Machine-learning estimates, not calculations

CsCl-type TbMg(100) on monoclinic As2Te3(001) by surrogate r2SCAN+rVV10 (remark: this method failed a lab check: work of separation) → work of separation 2.97 J/m²
rhombohedral RbLaO2(0001) on cubic K2O(110) by surrogate r2SCAN+rVV10 → work of separation 0.32 J/m²